crystal; space group; theory; bulk resistivity at room temperature [μΩ·cm]
tetragonal Y4Sc2Cu17Ag; P4/n; ML-PBEsol + spin-orbit coupling; 30
ThIrGa; P-62m; ML-PBEsol + spin-orbit coupling; 50
rhombohedral Ta6HgB8C; R3m; ML-r2SCAN meta-GGA; 17
hexagonal RbAu4In6; P-6m2; ML-r2SCAN meta-GGA; 20
trigonal La3RhSe2; P-3m1; ML-r2SCAN meta-GGA; 83
cubic ScGa; Pm-3m; ML-r2SCAN meta-GGA; 25
monoclinic La3ZrN4; C2/m; ML-r2SCAN meta-GGA; 44
orthorhombic Sc2CoNiAl; Imm2; ML-r2SCAN meta-GGA; 30
orthorhombic Zr4SiC2; Cmcm; ML-PBEsol + spin-orbit coupling; 43
Fe6Ge2B; P-62m; ML-GGA-PBEsol; 25
rhombohedral As3Se2; R-3m; ML-r2SCAN meta-GGA; 65
tetragonal Cr10C7S12; I-42d; ML-GGA-PBEsol; 148
cubic Y3S4; I-43d; ML-r2SCAN meta-GGA; 259
V6Mn5Ru; Immm; ML-r2SCAN meta-GGA; 15
zirconium thallium carbide MAX phase; -; ML-GGA-PBEsol; 13
orthorhombic Re2Ge2AsP; Immm; ML-r2SCAN meta-GGA; 58
tetragonal ZrZnAlGe; I-4m2; ML-r2SCAN meta-GGA; 16
tetragonal InAuAl4; P4/mmm; ML-r2SCAN meta-GGA; 11
orthorhombic Ni5B12Pd5; Pbcm; ML-r2SCAN meta-GGA; 29
trigonal Pd2Tl2In; P-3m1; ML-r2SCAN meta-GGA; 13
rhombohedral SrAuAl6; R-3; ML-PBEsol + spin-orbit coupling; 20
monoclinic Ca5O2; C2/c; ML-GGA-PBEsol; 25
hexagonal Ni2AsS2; P63/mmc; ML-PBEsol + spin-orbit coupling; 34
orthorhombic Tb2Cu2Ge3; Cmcm; ML-r2SCAN meta-GGA; 40